Learned estimates of DFT results for materials that may not exist

Formula & Space group & Functional & Remark & Predicted band gap [eV] \\
\hline
YTb$_{4}$S$_{6}$ & R3, No. 146 & ML-r2SCAN & 4f levels left out & 0.00 \\
Co$_{5}$AgTe$_{2}$S$_{6}$ & P$\bar{3}$, No. 147 & ML-r2SCAN & - & 0.00 \\
CsRb$_{2}$Si$_{9}$Te$_{12}$ & P$\bar{3}$1m, No. 162 & ML-r2SCAN+rVV10 & - & 0.60 \\
Fe$_{8}$IrPd$_{12}$Rh$_{3}$ & P6$_{3}$/m, No. 176 & ML-r2SCAN & - & 0.00 \\
Zr$_{3}$Pt$_{2}$Zn$_{4}$ & Cccm, No. 66 & ML-r2SCAN & - & 0.00 \\
CrPd$_{2}$Au$_{6}$ & C2/m, No. 12 & ML-r2SCAN & - & 0.00 \\
Mn13Si3 & Pm-3m & ML-r2SCAN & - & 0.00 \\
HfPd$_{3}$B$_{2}$ & P4/mmm, No. 123 & ML-r2SCAN & - & 0.00 \\
Mg$_{2}$OsPtO$_{6}$ & R3, No. 146 & ML-r2SCAN & - & 0.18 \\
Ta$_{2}$Os$_{13}$Co$_{8}$B$_{6}$ & Fm$\bar{3}$m, No. 225 & ML-r2SCAN & - & 0.00 \\
GeY$_{2}$Te$_{4}$ & P2/m, No. 10 & ML-r2SCANh & - & 1.52 \\
Th$_{4}$Pd$_{3}$Se$_{8}$ & P$\bar{4}$m2, No. 115 & ML-r2SCAN+rVV10 & - & 0.32 \\
zirconium(II) chloride & P6$_{3}$/mmc, No. 194 & ML-r2SCAN+D4 & - & 1.06 \\
Ni3Bi2S2 & C2/m & ML-r2SCAN & - & 0.00 \\
S12H14Cl2N2Pd & P-1 & ML-r2SCAN+rVV10 & - & 1.72 \\
YAu & Pm-3m & ML-r2SCAN & - & 0.00 \\